## CuB2O4 (Pbam, orthorhombic)
ML-r²SCAN+U results
largest atomic moment: 0.7 μB

## HoY3O6 (I-4m2, tetragonal)
ML-r2SCAN results
vibrational free energy (298 K): 31 meV/atom

## BaTaNbS6 (P3, trigonal), at 300 kelvin
ML-r²SCAN+rVV10 results
lattice thermal diffusivity: 0.9 mm²/s

## cubic antiperovskite Sr3PN
ML-r²SCAN shifted to the HSE06 gap results
onset of direct absorption at 10 per μm: 2.5 eV

## Ca4LaAsS4 (I4/mmm)
ML-r2SCAN results
volume: 25 Å³/atom

## KLi2AsS4 (I-42m)
ML-r2SCAN results
hole mass (along c): 2.3 m_e

## YBO3 (P21, monoclinic)
ML-r2SCAN results
volume: 11 Å³/atom

## Pt2Si(101) (I4/mmm) with a RuO2(100) (P42/mnm) overlayer, coincidence cell 2
ML-r²SCAN+rVV10 results
shortest distance across: 1.8 Å

## Ti3Pt on β-Ga2O3(100)
ML-r²SCAN with HSE06 band edges results
remark: this method failed a lab check
hole barrier: 4.1 eV

## BaMg6Ga13Ag2Pt6 (Pbam, orthorhombic)
ML-r2SCAN results
states at Fermi level: 0.27 per eV per atom

## Y4RhPt2 (R-3m)
ML-r2SCAN results
elastic constant (C13): 72 GPa

## CuPdCl6 (C2/m, monoclinic)
ML-r²SCAN+U+rVV10 results
predicted least direct gap slope with log volume: 0.9 eV

## BaAu2(SeO4)4 (P-1, triclinic), at 300 kelvin
ML-r2SCAN results
isochoric heat capacity: 1.9 MJ/(m³ K)

## Zn6In4Co3NiPt2 (P1, triclinic)
ML-r2SCAN results
daylight through a 10 nm film: 22 %

## GaTe (R-3m, rhombohedral), bismuth-for-tellurium substitution (Bi_Te)
ML-HSE06 results
remark: further charges may be stable
transition level below conduction band (0/-1): 0.9 eV

## CsV3O8 (P21/m, monoclinic)
ML-r2SCAN results
cohesive energy: 5.6 eV/atom